All results below come from a machine-learned surrogate that estimates what the named method would give; none is a calculation or measurement. Some random noise has been added.

The estimated HSE06 functional places the pair binding strength (energy by which the neutral pair lies below its separate neutral constituents) for B occupying one Si site and Nb occupying one Si site in adjacent positions in the SiGe (F-43m) lattice at 1.3 eV.
The estimated r2SCAN+rVV10 data give the relaxed work of separation (impurity left on the energetically preferred surface) for the In(101)-on-Al2O3(0001) (corundum structure) interface carrying 8.9 atoms/nm² of F (remark: this method failed a lab check: a work of adhesion's change between two substrates) as 1.72 J/m².
The estimated r2SCAN value of the relaxed separation work for Zn(0001) bonded to W-ended tungsten carbide-type WC(0001) with Zr at 0.44 monolayer coverage in between (remark: not checked against measurements) is 2.6 J/m².
In the estimated r2SCAN description of Mo(110) deposited over F at a dose of 1.2e15 cm^-2 on HfO2(111) (baddeleyite structure) (remark: not checked against measurements), the relaxed work of separation is 0.4 J/m2.
Going by estimated HSE06, the pairing energy (isolated neutral defects minus neutral pair, positive if bound) for the 1NN complex of an interstitial Zr atom with S at an interstitial site in BeO should be 6.3 eV.
The value we adopt for the estimated HSE06 binding energy of the added interstitial of the defect in Si (Fd-3m) made by adding an interstitial C atom to the vacancy-centred P4V cluster (remark: all defects neutral) is about 0.5 eV.
Within the estimated HSE06 approximation, the pairing energy (isolated neutral defects minus neutral pair, positive if bound) for La substituting for Al and an extra Fe atom between lattice sites side by side in Al2O3 (R-3c) takes the value about 0.4 eV.
Entry for an extra B atom between lattice sites as a nearest neighbour of Bi at a site normally held by Y in bixbyite Y2O3 (remark: all defects neutral): estimated HSE06 pairwise binding energy = 1.5 eV.
Turning to the Ag(111)/InTaO4(010) (wolframite structure) junction incorporating O at a dose of 4.7e14 cm^-2 (remark: this method failed a lab check: a work of adhesion's change between two substrates), the estimated r2SCAN+rVV10 work of separation after relaxation amounts to about 1.1 J/m².
